Surrogate-model predictions

ferroelectric orthorhombic HfO2, La–F defect pair (La_{Hf}–F_{i}) by ML-estimated DFT-HSE06 => binding energy (positive if they attract) (La_Hf(0) + F_i(0) → La_Hf–F_i(0)) 1.44 eV